Surrogate-model predictions

According to ML-predicted r2SCAN+rVV10, the Sn (110)/MgAl<sub>2</sub>C<sub>2</sub> (0001) interface (remark: this method failed a lab check: work of separation) has an interfacial work of separation of 0.89 J/m^2. According to ML-predicted r2SCAN+rVV10, the V<sub>3</sub>Si (100)/SiC<sub>2</sub>N<sub>4</sub> (100) interface (remark: this method failed a lab check: work of separation) has an interfacial work of separation of 2.34 J/m^2. According to ML-predicted r2SCAN+rVV10, Cu (001)/delafossite-type PdCoO<sub>2</sub> (01−12) (remark: this method has passed no lab check, and failed one on pairs that react) has an interfacial work of separation of 2.28 J/m^2. According to ML-predicted r2SCAN+rVV10, Pnna BiNbO4(010) on P-3m1 SnSe2(0001) has an interfacial work of separation of 0.23 J/m^2. At the ML-predicted r2SCAN+rVV10 level, the Zr<sub>5</sub>Al<sub>3</sub>C (10-10)/LaMg (110) interface shows an interfacial work of separation of 2.32 J/m^2. At the ML-predicted r2SCAN+rVV10 level, Pm-3m TmTl(100) on F-43m ZnTe(100) (remark: this method failed a lab check: work of separation) shows an interfacial work of separation of 2.01 J/m^2. According to ML-predicted r2SCAN+rVV10, the PdCoO<sub>2</sub> (01-12)/Cu<sub>2</sub>CdSnTe<sub>4</sub> (103) interface (remark: this method failed a lab check: work of separation) has an interfacial work of separation of 0.85 J/m^2. At the ML-predicted r2SCAN+rVV10 level, the IrGe (101)/Co<sub>2</sub>FeAl (111) interface shows an interfacial work of separation of 3.82 J/m^2.